## amorphous La50Mo50
ML-DFT-r2SCAN results
remark: a learned potential made the glass
formation energy: 0.28 eV/atom

## C6H3Li2N3O7 in P21
ML-DFT-HSE06 results
estimated band gap: 3.85 eV

## TiHf₃Sb₅ in P6₃/mcm
ML-DFT-r2SCAN results
estimated band gap: 0.00 eV

## InLa₃Te₂ in C2/m
ML-DFT-r2SCAN results
estimated band gap: 0.00 eV

## ThCsRbBr₆ in P3̄1m
ML-r²SCAN+rVV10 results
formation energy: -2.01 eV per atom

## BaFe2Se4 in I4/m, (310) surface
ML-DFT-r2SCAN results
ionization energy: 5.35 eV

## Ag₁₃Fe₃Zn₃ in R3̄m
ML-DFT-r2SCAN results
bulk modulus: 108 GPa

## FeIn(AsO4)2 in I-4m2, (100) surface, from the bulk band edges
ML-r²SCAN+U results
ionization energy: 8.51 eV

## GaCu₂BS₄ in I4̄, substitutional bismuth impurity at the copper site (Bi_Cu), growth conditions most conducive to defect formation
ML-r²SCAN with HSE06 band edges results
remark: further charges may be stable
formation energy with Fermi level in mid gap: 3.88 eV

## film of Ir(111) on LaB₆(111)
ML-r²SCAN+rVV10 results
remark: this method failed a lab check
work of separation: 3.07 J/m²

## LiMg4Os2H13 in P63/mmc
ML-DFT-r2SCAN results
mean lattice thermal conductivity with one isotope of each element at 300 K by the Boltzmann equation in r2SCAN: 4.1 W/(m K)

## rhombohedral B₆As(101̄1)/tetragonal AlInP₂(112) [zincblende (110)] heterojunction, fit 2
ML-r²SCAN+rVV10 with HSE06 band edges results
valence offset (film less substrate): -0.47 eV

## SnTi₃O₈ in Immm, substitutional germanium impurity at the titanium site (Ge_Ti)
an ML model of the study of a defect (r²SCAN, against HSE06's band edges) results
remark: further charges may be stable
defect's formation energy in mid-gap, under the growth that favours it: 0.18 eV

## amorphous Si25Ga20Ag12S43
ML-r²SCAN with HSE06's shift results
remark: a learned potential made the glass; this method failed a lab check
estimated Tauc gap: 1.28 eV

## RuSr₂H₆ in Fm3̄m, (210) surface
ML-DFT-r2SCAN results
surface energy: 0.78 J/m²

## C₁₄H₁₁ClO₂ in P1̄, (010) surface, from the bulk band edges
ML-r²SCAN+rVV10 results
ionization energy: 5.33 eV

## Al₃CuCa in I4mm, neutral vacancy on the copper sublattice (V_Cu), in the copper-rich limit
ML-DFT-r2SCAN results
formation energy: 1.30 eV

## Ca3(BO3)2 in R-3c, Si on B's site
ML-DD-RSH-CAM results
remark: further charges may be stable
transition level above valence band (+1/0): 4.93 eV

## Si₀.₉N₀.₁O₁.₉₅/GaN gate stack
ML-r²SCAN with hybrid band edges results
remark: a learned potential made the glass; this method failed a lab check
electron barrier: 3.90 eV

## Nb₂Ca₄O₉ in P2₁/c, substitutional neodymium impurity at the calcium site (Nd_Ca), growth conditions most conducive to defect formation
ML-r²SCAN with HSE06 band edges results
remark: further charges may be stable
formation energy with Fermi level in mid gap: -1.66 eV

## film of Pd(001) on TaC(110)
ML-r²SCAN+rVV10 results
remark: this method failed a lab check
work of separation: 4.53 J/m²

## tetragonal ZrO₂(101)/tetragonal AgAlSe₂(110) heterojunction
ML-r²SCAN+rVV10 with HSE06 band edges results
valence offset (film less substrate): -2.78 eV

## cubic ScAs(100) on top of tetragonal TiAl₃(001)
ML-r²SCAN+rVV10 results
remark: this method failed a lab check
work of separation: 2.13 J/m²

## ScNaK₃H₇ in P1̄
ML-DFT-r2SCAN results
bulk modulus: 19.5 GPa

## Sc₂S₂O₁₀Te in P2₁/c, (100) surface, from the bulk band edges
ML-DFT-HSE06 results
ionization energy: 8.59 eV

## glassy lanthanum strontium silicon oxide (Sr/(La+Sr+Si) = 0.21, Si/(La+Sr+Si) = 0.16)
ML-r²SCAN+rVV10 results
remark: a learned potential made the glass
density: 5.46 g/cm³

## Bi₄Te₆PSe₃ in Immm
ML-r²SCAN+rVV10 results
bulk modulus: 38.8 GPa

## Sn₂CdBeAs₄ in I4̄, substitutional potassium impurity at the beryllium site (K_Be)
ML-DFT-HSE06 results
remark: further charges may be stable
transition level above valence band (0/-1): 0.21 eV

## WZnRa₂O₆ in C2/m
ML-DFT-HSE06 results
electronic permittivity: 4.33

## FrHICl in Pm
ML-r²SCAN+rVV10 results
hole mass: 1.78 m_e

## InCoBa₄ in C2/m
ML-DFT (LDA) results
shear modulus: 6.9 GPa

## SnTi₄Ge₃O₁₆ in I4₁/amd, (110) surface, from the bulk band edges
ML-DFT-HSE06 results
ionization energy: 8.98 eV